Estimated by a model fitted to DFT

Q: What does ML-r2SCAN+rVV10 give for V3Ge (111) (Pm-3n) deposited on PbI2 (0001) (P6_3mc) (remark: this method failed a lab check: work of separation)?
A: The interfacial work of separation is 0.99 J/m2.

Q: What does ML-r2SCAN+rVV10 give for P213 RhSi(111) on Fm-3m BaF2(111) (remark: this method failed a lab check: work of separation)?
A: The interfacial work of separation is 0.55 J/m2.